Surrogate-model predictions

1. Pd(111) on BN(110) (zinc blende structure): estimated r²SCAN+rVV10 (remark: this method failed its lab check) work of separation 1.8 J m⁻²
2. P4/nmm PaAs2(001) covered by Fm-3m Pt(100): estimated r²SCAN+rVV10 work of separation 3.8 J m⁻²
3. I4/mmm Pt2Si(101) covered by Pnma Pt2Ge3(100): estimated r²SCAN+rVV10 work of separation 2.6 J m⁻²
4. R-3m Ba3As2O8(0001) covered by Fm-3m CoSi2(111): estimated r²SCAN+rVV10 (remark: this method failed a lab check: work of separation) work of separation 0.5 J m⁻²
5. P42/mnm MnF2(100) covered by Pm-3m ThTe(110): estimated r²SCAN+rVV10 (remark: this method failed a lab check: work of separation) work of separation 1.4 J m⁻²
6. R-3m RbTmS2(10-14) covered by Fm-3m Ag(100): estimated r²SCAN+rVV10 (remark: this method failed a lab check: work of separation) work of separation 0.9 J m⁻²
7. F-43m YNiBi(110) covered by R-3 CaSnO3(10-14): estimated r²SCAN+rVV10 work of separation 1.4 J m⁻²
8. P4/mmm TiAl(001) covered by P63/mmc Os(10-11): estimated r²SCAN+rVV10 work of separation 6.6 J m⁻²
9. Fm-3m YN(100) covered by P-62m Pt2Ge(10-11): estimated r²SCAN+rVV10 (remark: this method failed a lab check: work of separation) work of separation 2 J m⁻²
10. Sr-terminated SrSnO3(010) with a TiN(001) overlayer: estimated r²SCAN+rVV10 (remark: this method failed a lab check: a work of adhesion's change between two substrates) work of separation 1.2 J m⁻²
11. P6/mmm CoSn(0001) on Pm-3m NdCd(111): estimated r²SCAN+rVV10 work of separation 3.4 J m⁻²
12. I41md TaAs(101) on Fm-3m TiN(100): estimated r²SCAN+rVV10 work of separation 1.3 J m⁻²
13. Fm-3m Co2MnSi(110) on R-3m Sr2NBr(10-14): estimated r²SCAN+rVV10 (remark: this method failed a lab check: work of separation) work of separation 1.1 J m⁻²
14. P4/nmm LaCuOSe(100) covered by Pm-3m HoHg(110): estimated r²SCAN+rVV10 (remark: this method failed a lab check: work of separation) work of separation 1.7 J m⁻²
15. Pm-3n Nb3Sn(110) covered by Immm V3B4(001): estimated r²SCAN+rVV10 work of separation 5.1 J m⁻²
16. Im-3m W(110) covered by P-3m1 PtTe2(0001): estimated r²SCAN+rVV10 work of separation 2.1 J m⁻²
17. Pm-3m ScPt3(111) covered by Im-3m Li(110): estimated r²SCAN+rVV10 work of separation 2.7 J m⁻²
18. Fm-3m K2Te(111) covered by Fm-3m ScSb(100): estimated r²SCAN+rVV10 (remark: this method failed a lab check: work of separation) work of separation 0.3 J m⁻²
19. P4/mmm CoPt(001) on Pnma LaFeO3(100): estimated r²SCAN+rVV10 (remark: this method failed a lab check: work of separation) work of separation 2 J m⁻²
20. Pm-3m RbAu(110) covered by P63/mcm Zr5Si3(10-10): estimated r²SCAN+rVV10 (remark: this method failed a lab check: work of separation) work of separation 1.6 J m⁻²
21. I41/amd SrCu2O2(100) covered by P-421c Pd4S(100): estimated r²SCAN+rVV10 (remark: this method failed a lab check: work of separation) work of separation 2 J m⁻²
22. R-3m KErS2(10-14) covered by R-3m MoB2(10-14): estimated r²SCAN+rVV10 (remark: this method failed a lab check: work of separation) work of separation 1.1 J m⁻²
23. Pnma PdGe(011) covered by P6/mmm SrPd5(10-10): estimated r²SCAN+rVV10 work of separation 3.1 J m⁻²
24. R-3c AlF3(10-11) covered by P42/mnm TaO2(100): estimated r²SCAN+rVV10 (remark: this method failed a lab check: work of separation) work of separation 2.2 J m⁻²